Estimates for ideal, clean interfaces

ML-estimated r2SCAN+rVV10 run on Im-3m Mo(100) on Pnnm RuSb2(101) (remark: this method failed a lab check: work of separation) finished: work of separation = 3.3 J/m²
ML-estimated r2SCAN+rVV10 run on orthorhombic titanium monosilicide (210) on scheelite zirconium germanate (001) (remark: this method failed a lab check: work of separation) finished: work of separation = 1.5 J/m²
ML-estimated r2SCAN+rVV10 run on δ-TaNi₃ (010) on cubic hafnium carbide (100) finished: work of separation = 3.6 J/m²
ML-estimated r2SCAN+rVV10 run on trigonal silver subfluoride (101̄0) on tetragonal molybdenum dioxide (101) finished: work of separation = 1.7 J/m²
ML-estimated r2SCAN+rVV10 run on Fd-3m Ge(111) on Cmcm BaZnOS(110) finished: work of separation = 1.5 J/m²
ML-estimated r2SCAN+rVV10 run on rhombohedral perovskite LaCuO₃ (112̄0) on MgCu2-type HfMo₂ (100) finished: work of separation = 5.2 J/m²
ML-estimated r2SCAN+rVV10 run on tetragonal AlInAs₂ (001) [zincblende (100)] on orthorhombic PdP₂O₆ (010) finished: work of separation = 0.7 J/m²
ML-estimated r2SCAN+rVV10 run on B1 magnesium oxide (100) on tetragonal copper zinc germanium sulfide (001) finished: work of separation = 0.5 J/m²
ML-estimated r2SCAN+rVV10 run on F-43m CdS(111)A on R-3m UO2F2(0001) finished: work of separation = 0.3 J/m²
ML-estimated r2SCAN+rVV10 run on orthorhombic dimolybdenum carbide (010) on L12 trinickel silicide (110) finished: work of separation = 5 J/m²
ML-estimated r2SCAN+rVV10 run on hexagonal tungsten carbide (101̄1) on cubic strontium fluoride (111) (remark: this method failed a lab check: work of separation) finished: work of separation = 0.8 J/m²
ML-estimated r2SCAN+rVV10 run on B2 thorium monotelluride (110) on cubic lithium telluride (111) (remark: this method failed a lab check: work of separation) finished: work of separation = 0.7 J/m²
ML-estimated r2SCAN+rVV10 run on marcasite-type nickel diantimonide (010) on CsCl-type TiRe (110) finished: work of separation = 2.7 J/m²
ML-estimated r2SCAN+rVV10 run on cubic ZrRu (110) on W5Si3-type pentavanadium trisilicide (110) finished: work of separation = 4.4 J/m²
ML-estimated r2SCAN+rVV10 run on CsCl-type TiRe (110) on monoclinic CuAl (112̄) finished: work of separation = 4.2 J/m²
ML-estimated r2SCAN+rVV10 run on cubic copper(I) iodide (100) on trigonal magnesium chloride (0001) finished: work of separation = 0.2 J/m²
ML-estimated r2SCAN+rVV10 run on P63/mmc Zr(10-10) on R-3m SrNiF6(11-20) (remark: this method failed a lab check: work of separation) finished: work of separation = 6.2 J/m²
ML-estimated r2SCAN+rVV10 run on 1:2 ordered perovskite barium magnesium niobate (0001) on rhombohedral CuRhO₂ (112̄0) finished: work of separation = 1.7 J/m²
ML-estimated r2SCAN+rVV10 run on cubic TaIr₃ (100) on monoclinic aluminum niobate (001) (remark: this method failed a lab check: work of separation) finished: work of separation = 2.1 J/m²
ML-estimated r2SCAN+rVV10 run on alumina (100) (β-gallia structure) covered by zirconium (0001) (remark: this method failed a lab check: a work of adhesion's change between two substrates) finished: work of separation = 1.3 J/m²
ML-estimated r2SCAN+rVV10 run on cubic magnesium silicide (111) on cubic zinc sulfide (111)A finished: work of separation = 1.1 J/m²
ML-estimated r2SCAN+rVV10 run on zircon-type calcium chromate (101) on orthorhombic tin monosulfide (100) finished: work of separation = 0.4 J/m²
ML-estimated r2SCAN+rVV10 run on monoclinic PbTi₃O₇ (100) on rhombohedral antimony telluride (0001) finished: work of separation = 0.3 J/m²
ML-estimated r2SCAN+rVV10 run on face-centered cubic platinum (111) on rhombohedral Zr₃O (101̄1) finished: work of separation = 5.4 J/m²